Properties predicted by machine learning for known or invented materials (not calculations).

compound & symmetry & case & method & surface energy [J/m²] \\
\hline
Ba2BeAs2 & Pmmn & (100) surface & ML-r2SCAN+rVV10 & 0.57 \\
(1 1 1)-oriented Mn₃NiN surface & Pm3̄m & - & ML-r2SCAN meta-GGA & 1.79 \\
Ba2NiZnN & P4/mmm & (111) surface & ML-r2SCAN meta-GGA & 0.56 \\
(1 1 1)-oriented CuPdSb₂ surface & Cmcm & - & ML-r2SCAN+rVV10 & 0.79 \\
(1 0 2)-oriented MgGa₂Te₄ surface & I4̄2m & - & ML-r2SCAN+rVV10 & 0.46 \\
(112̄3)-oriented Pd₃C₂ surface & R3̄c & - & ML-r2SCAN meta-GGA & 1.09 \\
(3 0 1)-oriented W₅Zn₄ surface & I4/mmm & - & ML-r2SCAN meta-GGA & 2.27 \\
(0001)-oriented CrSnSe₃ surface & R3̄ & - & ML-r2SCAN+rVV10 & 0.15 \\
(0 1 1)-oriented Mg₃Sb₃AlSi₂ surface & Cmc2₁ & - & ML-r2SCAN meta-GGA & 0.54 \\
CsSm2AuSe4 & Cmcm & (130) surface & ML-r2SCAN+rVV10 & 0.53 \\
(2 1 0)-oriented MnSn surface & Pnma & - & ML-r2SCAN meta-GGA & 0.72 \\
(1 0 2)-oriented Y₃B₄Bi₂ surface & P4₂/mcm & - & ML-r2SCAN meta-GGA & 0.82 \\
(101̄1)-oriented HgIn₃Sb₃Te surface & R3m & - & ML-r2SCAN+rVV10 & 0.53 \\
(3 1 0)-oriented ZnSc₂S₄ thiospinel surface & - & - & ML-r2SCAN meta-GGA & 0.77 \\
Li2HoYTe4 & P2/m & (100) surface & ML-r2SCAN+rVV10 & 0.47 \\
(101̄1)-oriented Eu₂H₃I surface & P3̄m1 & - & ML-r2SCAN+rVV10 & 0.61 \\